Machine-learning estimates, not calculations

According to ML-r²SCAN+rVV10, Tc(0001)/KBr(100) (remark: this method failed a lab check: work of separation) has a work of separation of 0.5 J/m².
At the ML-r²SCAN+rVV10 level, TiSi₂(111) (Fddd)/Pd₂Si(10-10) shows a work of separation of 3 J/m².
According to ML-r²SCAN+rVV10, I41md NbP(001) on Pm-3m LuPd(110) has a work of separation of 3.5 J/m².
At the ML-r²SCAN+rVV10 level, SrPd₅(10-10)/FeNi₃(100) shows a work of separation of 3.7 J/m².
At the ML-r²SCAN+rVV10 level, Fm-3m Rh(111) on I4/mmm Na4OI2(001) (remark: this method failed a lab check: work of separation) shows a work of separation of 0.7 J/m².
At the ML-r²SCAN+rVV10 level, Pd(110)/RbSmO₂(10-14) (remark: this method failed a lab check: work of separation) shows a work of separation of 1.5 J/m².
According to ML-r²SCAN+rVV10, Pnma PdGe(011) on R-3m RbDyO2(0001) (remark: this method failed a lab check: work of separation) has a work of separation of 0.5 J/m².
At the ML-r²SCAN+rVV10 level, I4/mcm TiSb2(101) on Pm-3m TmTl(111) shows a work of separation of 2 J/m².
According to ML-r²SCAN+rVV10, Ni₂In₃(01-11)/Nb₃Pt(111) has a work of separation of 3.2 J/m².
According to ML-r²SCAN+rVV10, CrB₄(100)/BeO(10-10) (remark: this method failed a lab check: work of separation) has a work of separation of 1.7 J/m².
According to ML-r²SCAN+rVV10, CaAg(001)/SrMg(100) has a work of separation of 1.4 J/m².
At the ML-r²SCAN+rVV10 level, Sr(001) in contact with Sc₂Si₂O₇(110) (remark: this method failed a lab check: a work of adhesion's change between two substrates) shows a work of separation of 0.7 J/m².